None of the values below was calculated or measured; each is a machine-learned estimate of what the named method would yield. Some random noise has been added.

Property: work of separation (relaxed, with the impurity staying on whichever surface gives the lower energy); system: Au(111) deposited over S at 11.3 atoms per nm² on α-MoB-type WB(112) (remark: this method has passed no lab check, and failed one on pairs that react); ML-r2SCAN+rVV10 value: 0.5 J/m2.
Entry for the nearest-neighbour configuration of an adsorbed Pd atom and one Cr atom adsorbed on the sheet in monolayer MoSe2: ML-HSE06 pair binding energy (neutral charge states, negative if unbound) = 1.57 eV.
For reference, the ML-r2SCAN dopant segregation energy (best interface site relative to the semiconductor interior, negative if the interface is preferred) for an extra Fe atom between lattice sites at the interface that Si(001) forms with Pt (fcc) (remark: an idealized interface) is about -1.61 eV.
ML-r2SCAN puts the work of adhesion (energy per area to part the interface into relaxed surfaces, leaving the impurity where the energy is lower) for the Pd(001)/rutile-type SnO2(101) interface with O at a coverage of 0.85 ML (remark: not checked against measurements) at about 1.0 J/m2.
The ML-HSE06 data give the defect-defect binding energy for one W atom in an interstitial position and the Na_Ge substitutional defect side by side in SiGe (F-43m) (remark: all defects neutral) as 2.19 eV.
The ML-HSE06 trap binding energy (last interstitial only, all species neutral, positive if trapped) for the vacancy-centred B2V cluster in Si (Fd-3m) with F at an interstitial site attached is about 3.0 eV.
ML-r2SCAN predicts the segregation energy (energy change on moving the dopant from inside the semiconductor to its most stable interface site) for the Be_Si substitutional defect at the Si(110) face beneath a layer of Ti (remark: an idealized interface) to be -2.0 eV.
For Ga substituting for Si at the interface that Si(110) forms with Ag (remark: an idealized interface), we find the ML-r2SCAN interfacial segregation energy (energy at the preferred interface site, taking the semiconductor interior as zero) to be -0.64 eV.
For the neutral complex binding energy of Ti at an interstitial site directly beside a single Zn interstitial in cuprite Cu2O, ML-HSE06 yields about 1.55 eV.
The entry for the nearest-neighbour pair of Pd at a site normally held by Si and one B atom in an interstitial position in Si (Fd-3m) (remark: all defects neutral) records the ML-HSE06 defect-defect binding energy as 3.57 eV.
Method: ML-r2SCAN; property: bulk-to-interface transfer energy (dopant energy at the best interface site minus that in the semiconductor); structure: the amorphous Hf2La2O7/Si(001) interface with the Zr_i defect (remark: an idealized interface; a learned potential made the glass); value: -1.2 eV.
The binding energy (energy released when two neutral defects form a neutral pair) for a substitutional Cd atom and Au on a host lattice site in adjacent positions in the Ge (Fd-3m) lattice, according to ML-HSE06, is about 0.61 eV.
For one Li atom in an interstitial position located at the Si(110)/ErBi boundary (remark: an idealized interface), ML-r2SCAN gives the segregation energy as about -0.81 eV.
For Nb(110) deposited over 9.7e14 atoms/cm² of Mn on HfSiO4(101) (zircon structure) (remark: not checked against measurements), the relaxed separation work expected from ML-r2SCAN is 1.9 J/m².
Within ML-HSE06, the defect-defect binding energy for one Zn atom in place of a host Ge atom and substitutional Cr on the Ge site in adjacent positions in the SiGe (F-43m) lattice (remark: all defects neutral) comes to about 0.5 eV.
For the relaxed work of adhesion of baddeleyite-type ZrO2(001) covered first with 2.17 ML of F and then with Bi(0001) (remark: this method failed a lab check: a work of adhesion's change between two substrates), ML-r2SCAN+rVV10 yields 1.04 J/m2.
